Surrogate-model predictions

{"formula": "ferroelectric orthorhombic HfO2", "case": "C_O-Na_Hf pair", "xc": "surrogate HSE", "binding energy (positive if they attract) (between neutral defects) [eV]": 7.64}
{"formula": "monoclinic ZrO2", "sg": "P21/c", "case": "C on Zr's site next to a vacancy of O", "xc": "ML-HSE", "binding energy (positive if they attract) (C_Zr(0) + v_O(+2) → C_Zr–v_O(+2)) [eV]": 1.45}
{"formula": "α-Al2O3", "sg": "R-3c, #167", "case": "Mo_Al-C_i pair", "xc": "surrogate HSE", "remark": "shallow levels aren't counted", "transition level below conduction band (0/-1) [eV]": 3.36}
{"formula": "hexagonal BN", "case": "C_N-Ga_B pair", "xc": "ML-predicted HSE", "binding energy (positive if they attract) (Fermi level at the valence band's top) [eV]": 0.5}